silicon-arsenic-antimony glass (15 at.% Si, 20 at.% As and 65 at.% Sb) by ML-r2SCAN+D3 (remark: a learned potential made the glass) => formation energy 0.01 eV per atom
Si-Mg-Ta-O glass (cation ratio Si:Mg:Ta = 52:38:10) by ML-r²SCAN (remark: a learned potential made the glass) => formation energy -2.92 eV per atom
Si20.9Ta9.9Ti3.4O49.9N15.8 glass by ML-r²SCAN (remark: a learned potential made the glass) => formation energy -2.41 eV per atom
amorphous Si44Al30Y26 oxide by ML-r²SCAN (remark: a learned potential made the glass) => formation energy -3.22 eV per atom
silicon-arsenic-selenium glass (16 at.% Si, 39 at.% As and 45 at.% Se) by ML-r2SCAN+D3 (remark: a learned potential made the glass) => formation energy -0.14 eV per atom
gallium-silicon-sulfur glass (43 at.% Ga, 14 at.% Si and 43 at.% S) by ML-r2SCAN+D3 (remark: a learned potential made the glass) => formation energy -0.49 eV per atom
amorphous Ti48S38Y14 oxide by ML-r²SCAN (remark: a learned potential made the glass) => formation energy -2.70 eV per atom
arsenic-antimony-tellurium-sulfur glass (67 at.% As, 9 at.% Sb, 12 at.% Te and 12 at.% S) by ML-r2SCAN+D3 (remark: a learned potential made the glass) => formation energy 0.08 eV per atom